According to ML-DFT-HSE06, ZnCo₂F₆ in P4₂/mnm has a predicted band gap of 4.91 eV.

At the ML-r2SCAN+U level, Ra7CdFe6F34 in C2/m (remark: without LO-TO splitting) shows a top optical phonon of 572 cm⁻¹.

At the ML-r2SCAN, quasi-harmonic to first order level, AlAg₂La₂ in C2/c shows a mean linear thermal expansion at 300 K by r2SCAN of 13.2 10⁻⁶/K.

According to ML-r2SCAN with hybrid band edges, ML MoSe₂ covered by a-B₀.₈Si₀.₂O₁.₆ (remark: a learned potential made the glass; this method failed a lab check) has an electron barrier of 3.16 eV.

At the ML-r2SCAN and HSE06 level, CuSr₂Si₂O₇ in P4̄2₁m shows an electronic permittivity of 2.84.

At the ML-DFT-r2SCAN level, the (102) surface of Ga2Sn3S7 in P21/m (from the bulk band edges) shows an ionization potential of 5.37 eV.

At the ML-r2SCAN+rVV10 level, a-Sr₆₀In₂₁Se₁₉ (at.%) (remark: a learned potential made the glass) shows a formation energy of -0.78 eV/atom.

According to ML-DFT-r2SCAN, the PtSn/Si(111) interface has an interface energy of 0.26 J/m².